# Estimates from a network trained on simulations for possibly hypothetical materials (not calculations)

Calculations on vacancy-mediated strontium self-diffusion in orthorhombic Sr6Pd2Pt [No. 58] (path: the easiest) with ML-r²SCAN on a learned potential's paths yield a migration barrier of 0.6 eV.
With ML-r²SCAN+rVV10, we obtain for Pm-3m BaZrO3(110) on I4/mmm Th2N2S(103) (remark: this method failed a lab check) a work of separation of 1.6 J/m².
With ML-r²SCAN with hybrid band edges, we obtain for amorphous Si0.8Ti0.2S1.71N0.19 on 4H-SiC (remark: a learned potential made the glass; this method failed a lab check) an electron barrier of 1.0 eV.
With ML-r²SCAN with HSE06's shift, we obtain for Hf0.61P0.22Zr0.17O1.261N0.566 glass (remark: a learned potential made the glass; this method failed a lab check) a predicted Tauc gap of 3.8 eV.